Please note that all values here are machine-learned estimates of the indicated method's results, not actual calculations or measurements. Some random noise has been added.

The binding energy E_b (positive = bound) for neutral defects that ML-estimated HSE06 assigns to Mo on Si's site next to Sr on Si's site in diamond cubic Si (Fd-3m) is 2.2 eV.
The ML-estimated HSE06 data give the attachment energy (one extra neutral interstitial joining a neutral cluster, positive if bound) for Cr at an interstitial site added to a cluster of four N substituted next to a vacancy in germanium as about 2.0 eV.
In the case of La on Ge's site next to interstitial N in zinc-blende SiGe (F-43m, an ordered alloy), the pairing energy (neutral pair from neutral constituents, energy released on pairing) from ML-estimated HSE06 is 2.73 eV.
Result for F on Ge's site next to Pd on Ge's site in zinc-blende SiGe (F-43m, an ordered alloy), ML-estimated HSE06 level, pairing energy for neutral defects (> 0 is attractive): 1.45 eV.
Using ML-estimated HSE06, we find that the binding energy of the added interstitial for a single SbV defect in diamond-cubic Ge (Fd-3m) after capturing an extra S atom between lattice sites (remark: all defects neutral) is about 2.8 eV.
Method: ML-estimated HSE06; property: total complex binding energy (summed formation energies of the neutral constituents minus that of the neutral cluster); structure: the dopant-decorated vacancy In2V in diamond cubic elemental silicon (Fd-3m); value: 3.90 eV.
Next is the W_Si-F_i complex in zinc blende SiGe (F-43m, ordered mixed crystal), where ML-estimated HSE06 puts the binding energy of the complex (neutral pair from neutral constituents, isolated defects minus complex) at 1.59 eV.
ML-estimated HSE06 | the complex formed when one W atom in an interstitial position joins a vacant site bordered by two B in substitutional positions in diamond-cubic Ge (Fd-3m) (remark: all defects neutral) | stepwise interstitial binding energy | 5.0 eV
System: the complex formed by Cu replacing Ge and the Hf interstitial in zinc-blende Si0.5Ge0.5 (alloy with ordered site occupancy); functional: ML-estimated HSE06; binding energy (positive if they attract) (between neutral defects): 2.4 eV.
Turning to a monovacancy with two Ge and two B substituted in its first shell in diamond cubic Si (Fd-3m), the ML-estimated HSE06 overall cluster binding energy (all species neutral, positive when more stable than the fully separated parts) amounts to 2.40 eV.
